Surrogate-model predictions

Task: estimate the ML-predicted HSE06 result for the vanadium interstitial complexed with a vacancy on the Si sublattice in 4H-carborundum.
Answer: binding energy (V_Si[0] + vanadium_i[+2] ⇌ (V_Si–vanadium_i)[+2], > 0 is attractive) 3.87 eV

Task: estimate the ML-HSE06 result for vanadium (V, which isn't a vacancy) on Si's site next to interstitial Cr in diamond cubic Si (Fd-3m).
Answer: binding energy (neutral defects, > 0 is attractive) 1.32 eV

Q: What does ML-predicted HSE06 give for the Ni–Ga complex (Ni_i–Ga_i) in wurtzite gallium mononitride?
A: The binding energy (Ga_i[+1] + Ni_i[0] + 2 e⁻ ⇌ (Ga_i–Ni_i)[−1], > 0 is attractive) is 0.82 eV.

Task: estimate the ML-estimated HSE06 result for a vacancy of Hf next to interstitial O in HfO2 (Pca21).
Answer: binding energy (EF = Ev + Eg/2, > 0 is attractive) -0.06 eV

Task: estimate the ML-predicted HSE06 result for the Cr–Ca complex (Cr_i–Ca_Al) in 2H-aluminium nitride.
Answer: binding energy (Ca_Al[0] + Cr_i[+2] ⇌ (Ca_Al–Cr_i)[+2], > 0 is attractive) 1.59 eV

Task: estimate the ML-estimated HSE06 result for the F–vacancy complex (F_i–V_O) in low quartz (silicon(IV) oxide).
Answer: binding energy (V_O[0] + F_i[−1] ⇌ (V_O–F_i)[−1], > 0 is attractive) 0.49 eV

Task: estimate the ML-predicted HSE06 result for the Mg–Hf complex (Mg_In–Hf_In) in zinc-blende indium monophosphide (F-43m).
Answer: binding energy (neutral defects, > 0 is attractive) 1.64 eV

Q: What does estimated HSE06 give for Al on Sn's site next to Cd on Sn's site in rutile SnO2 (P42/mnm)?
A: The binding energy (Al_Sn[0] + Cd_Sn[+1] ⇌ (Al_Sn–Cd_Sn)[+1], > 0 is attractive) is 0.94 eV.